Estimated by a model fitted to DFT

Compound, Theory, Remark, Result
Fddd TiGe2(111) on I4/mcm CuAl2(101), surrogate r2SCAN+rVV10, -, work per unit area to separate the interface into two free surfaces 2.3 J/m2
PtS(101)/Pr2O2S(0001), surrogate r2SCAN+rVV10, -, work per unit area to separate the interface into two free surfaces 0.93 J/m2
Fm-3m TiC(100) on R-3m SrCN2(01-12), surrogate r2SCAN+rVV10, this method failed a lab check: work of separation, work per unit area to separate the interface into two free surfaces 0.77 J/m2
P63/mmc Cr2AlC(0001) on P42/nmc ZrO2(100), surrogate r2SCAN+rVV10, this method failed a lab check: work of separation, work per unit area to separate the interface into two free surfaces 1.91 J/m2
Ti2GaC(0001)/OsP2(010), surrogate r2SCAN+rVV10, this method failed a lab check: work of separation, work per unit area to separate the interface into two free surfaces 5.6 J/m2
cubic CsPbBr3(100)/BiInO3(110), surrogate r2SCAN+rVV10, -, work per unit area to separate the interface into two free surfaces 0.55 J/m2
PdCoO2(01-12)/AlSb(110), surrogate r2SCAN+rVV10, this method failed a lab check: work of separation, work per unit area to separate the interface into two free surfaces 1.87 J/m2
Pa-3 CoS2(100) on I4/mmm Gd2BiO2(001), surrogate r2SCAN+rVV10, -, work per unit area to separate the interface into two free surfaces 3.19 J/m2
P63/mmc PdTe(10-11) on Pnma Ir3Si4(100), surrogate r2SCAN+rVV10, -, work per unit area to separate the interface into two free surfaces 2.22 J/m2
V3Si(110)/Pt(110), surrogate r2SCAN+rVV10, -, work per unit area to separate the interface into two free surfaces 6.98 J/m2
NiGe(101)/BaCu2O2(101), surrogate r2SCAN+rVV10, this method failed a lab check: work of separation, work per unit area to separate the interface into two free surfaces 1.04 J/m2
In(110)/CoAl(110), surrogate r2SCAN+rVV10, -, work per unit area to separate the interface into two free surfaces 2.24 J/m2
Bi2Ir2O7(111)/CaIr2P2(10-10), surrogate r2SCAN+rVV10, this method failed a lab check: work of separation, work per unit area to separate the interface into two free surfaces 2.03 J/m2
TiN(001) deposited on TiC(001) (rock salt structure), surrogate r2SCAN+rVV10, "this method has passed no lab check, and failed one on pairs that react", reversible work per unit area to separate the interface into two free surfaces 1.36 J/m2
Pnma PtGe(001) on Pm-3m YPd3(100), surrogate r2SCAN+rVV10, -, work per unit area to separate the interface into two free surfaces 3.04 J/m2
Mo3Si(111)/Mo2C(101), surrogate r2SCAN+rVV10, -, work per unit area to separate the interface into two free surfaces 5.08 J/m2
MoP2(111)/Al(111), surrogate r2SCAN+rVV10, -, work per unit area to separate the interface into two free surfaces 2.08 J/m2
ZrIr3(111)/SrCaGe(001), surrogate r2SCAN+rVV10, this method failed a lab check: work of separation, work per unit area to separate the interface into two free surfaces 2.33 J/m2
TiN(100)/Cu2CdSiS4(010), surrogate r2SCAN+rVV10, this method failed a lab check: work of separation, work per unit area to separate the interface into two free surfaces 0.73 J/m2
In(110)/CoSn(20-21), surrogate r2SCAN+rVV10, -, work per unit area to separate the interface into two free surfaces 1.78 J/m2
Ba(110) on Ti-ended Ti2AlN(0001) (211 MAX structure), surrogate r2SCAN+rVV10, "this method has passed no lab check, and failed one on pairs that react", reversible work per unit area to separate the interface into two free surfaces 2.02 J/m2
CuMnAs(100)/Ru7B3(0001), surrogate r2SCAN+rVV10, -, work per unit area to separate the interface into two free surfaces 4.07 J/m2
ZrPtGe(100)/Pb(100), surrogate r2SCAN+rVV10, -, work per unit area to separate the interface into two free surfaces 2.2 J/m2
Tc(0001)/B13C2(01-15), surrogate r2SCAN+rVV10, -, work per unit area to separate the interface into two free surfaces 4.47 J/m2